Estimated by a model fitted to DFT

{"formula": "I4/mcm Hf2Ge(112) on P63/mcm Nb5N6(0001)", "xc": "ML-estimated r²SCAN+rVV10", "work of separation [J/m²]": 3.67}
{"formula": "TbHg(110)/Zr3Ge(100) stack", "xc": "ML-estimated r²SCAN+rVV10", "work of separation [J/m²]": 2.72}
{"formula": "Al(001) on C(001) (diamond structure)", "xc": "ML-estimated r²SCAN+rVV10", "remark": "this method failed its lab check", "work of separation [J/m²]": 2.72}
{"formula": "ZrNi3(10-10)/SrWO4(101) stack", "xc": "ML-estimated r²SCAN+rVV10", "remark": "this method failed a lab check: work of separation", "work of separation [J/m²]": 1.01}
{"formula": "Sb(0001)/HfN(100) stack", "xc": "ML-estimated r²SCAN+rVV10", "work of separation [J/m²]": 1.09}
{"formula": "Pnma CaMnO3(010) on F-43m BP(100)", "xc": "ML-estimated r²SCAN+rVV10", "work of separation [J/m²]": 2.61}
{"formula": "NbIr(100)/hexagonal NbN(10-10) stack", "xc": "ML-estimated r²SCAN+rVV10", "work of separation [J/m²]": 4.1}
{"formula": "Pt(111)/PtF4(100) stack", "xc": "ML-estimated r²SCAN+rVV10", "remark": "this method failed a lab check: work of separation", "work of separation [J/m²]": 1.39}
{"formula": "YGe(010)/Ag2O(110) stack", "xc": "ML-estimated r²SCAN+rVV10", "remark": "this method failed a lab check: work of separation", "work of separation [J/m²]": 3.82}
{"formula": "VN(100)/BaF2(111) stack", "xc": "ML-estimated r²SCAN+rVV10", "remark": "this method failed a lab check: work of separation", "work of separation [J/m²]": 0.57}
{"formula": "F-43m AlSb(110) on Fddd InOF(101)", "xc": "ML-estimated r²SCAN+rVV10", "work of separation [J/m²]": 1.33}
{"formula": "Hf2S(0001)/Bi2Te2S(0001) stack", "xc": "ML-estimated r²SCAN+rVV10", "remark": "this method failed a lab check: work of separation", "work of separation [J/m²]": 1.81}
{"formula": "Nd2O2Se(0001)/RbPrSe2(0001) stack", "xc": "ML-estimated r²SCAN+rVV10", "work of separation [J/m²]": 0.2}
{"formula": "Pt3Sn(111) on a ZnF2(100) (rutile structure) substrate", "xc": "ML-estimated r²SCAN+rVV10", "remark": "this method has passed no lab check, and failed one on pairs that react", "work of separation [J/m²]": 0.51}
{"formula": "Mo5Si3(110)/PdCoO2(01-15) stack", "xc": "ML-estimated r²SCAN+rVV10", "work of separation [J/m²]": 3.48}
{"formula": "MnPt(001)/LaPt2(111) stack", "xc": "ML-estimated r²SCAN+rVV10", "work of separation [J/m²]": 3.01}
{"formula": "SrHg(110)/ZrRu(111) stack", "xc": "ML-estimated r²SCAN+rVV10", "work of separation [J/m²]": 2.32}
{"formula": "Sn(100) on a Si-terminated CoSi(111) (FeSi structure) substrate", "xc": "ML-estimated r²SCAN+rVV10", "remark": "this method has passed no lab check, and failed one on pairs that react", "work of separation [J/m²]": 2.16}
{"formula": "Ru(0001)/LaCuO2(01-12) stack", "xc": "ML-estimated r²SCAN+rVV10", "remark": "this method failed a lab check: work of separation", "work of separation [J/m²]": 1.61}
{"formula": "V3Ge(110)/Ag2BaSnS4(001) stack", "xc": "ML-estimated r²SCAN+rVV10", "remark": "this method failed a lab check: work of separation", "work of separation [J/m²]": 3.2}
{"formula": "Li(110)/Ba3MgNb2O9(01-11) stack", "xc": "ML-estimated r²SCAN+rVV10", "remark": "this method failed a lab check: work of separation", "work of separation [J/m²]": 1.55}
{"formula": "Os(10-10)/InAs(110) stack", "xc": "ML-estimated r²SCAN+rVV10", "remark": "this method failed a lab check: work of separation", "work of separation [J/m²]": 2.41}
{"formula": "Re(0001) on a MoN(10−11) (δ-MoN structure) substrate", "xc": "ML-estimated r²SCAN+rVV10", "remark": "this method has passed no lab check, and failed one on pairs that react", "work of separation [J/m²]": 4.7}
{"formula": "YbSi2(11-20)/CuInSe2(110) stack", "xc": "ML-estimated r²SCAN+rVV10", "remark": "this method failed a lab check: work of separation", "work of separation [J/m²]": 0.8}